Machine-learning estimates, not calculations

monoclinic ZrO2, Ru atom at an interstitial site in charge state 0 | ML-estimated HSE06 | migration barrier: 2.53 eV
4H-SiC (P63mc), interstitial K beside Sc in place of one Si atom | estimated HSE06 | binding energy evaluated at the valence band's top: 0.49 eV
zinc-blende InP, one S atom in place of a host P atom directly beside the K_In substitutional defect | surrogate HSE06 | complex binding energy, K_In(0) + S_P(+1) → K_In–S_P(+1): 0.59 eV
BAs (F-43m), Be_i with charge +2, zinc-blende | ML-HSE06 | migration barrier: 1.11 eV
θ-Al2O3, nearest-neighbour pair of the P-on-O substitution and the Ga-on-Al substitution | ML-estimated HSE06 | binding energy at E_F = the valence band's top: 0.32 eV
HfSiO4 (I41/amd), Nb on the Si site paired with a Cu interstitial | ML-predicted HSE06 (remark: shallow levels aren't counted) | thermodynamic +3/+2 level above the valence band: 1.72 eV
LiTaO3 (R3c), Na_int(+1), rhombohedral | surrogate r2SCAN | migration barrier: 1.71 eV
wurtzite GaN, Nb_Ga-Sn_Ga pair | surrogate HSE06 (remark: shallow levels aren't counted) | +2/+1 transition level relative to the CBM (downward): 0.98 eV